Machine-learning estimates, not calculations

1. β-Ga2O3, complex of Ba at a site normally held by Ga and the Zn_Ga substitutional defect at nearest-neighbour separation: ML-predicted HSE06 binding energy (positive if they attract) (Ba_Ga(-1) + Zn_Ga(-1) → Ba_Ga–Zn_Ga(-2)) -0.27 eV